Estimates from a network trained on simulations for materials that may not exist (not simulated directly).

a-AlSiSrOxNy (Al:Si:Sr = 46:36:18, O:N = 89:11) | ML-HSE06 hybrid DFT (remark: a learned potential made the glass) | estimated gap with tail states: 4.56 eV
a-Y0.53Al0.23Si0.18Sc0.06O1.59 | ML-HSE06 hybrid DFT (remark: a learned potential made the glass) | estimated gap with tail states: 5.37 eV
amorphous La42Al24Sc19Si15 oxide | ML-r2SCAN meta-GGA (remark: a learned potential made the glass) | estimated gap with tail states: 4.26 eV
a-Si0.76Al0.23Ti0.01O1.885 | ML-HSE06 hybrid DFT (remark: a learned potential made the glass) | estimated gap with tail states: 5.45 eV
a-SiAlOxNy (Si:Al = 73:27, O:N = 64:36) | ML-r2SCAN meta-GGA (remark: a learned potential made the glass) | estimated gap with tail states: 3.72 eV
amorphous Ga50Sc35Al15 oxynitride with 31% N | ML-r2SCAN meta-GGA (remark: a learned potential made the glass) | estimated gap with tail states: 2.78 eV
amorphous Si56Ta26Al18 oxide | ML-HSE06 hybrid DFT (remark: a learned potential made the glass) | estimated gap with tail states: 4.97 eV
a-Si0.66Y0.24Al0.07Sc0.03O1.83 | ML-HSE06 hybrid DFT (remark: a learned potential made the glass) | estimated gap with tail states: 5.85 eV